Actually the ML-estimated melting temperature of Mn3O11Sb4Zn2 is 1159 K.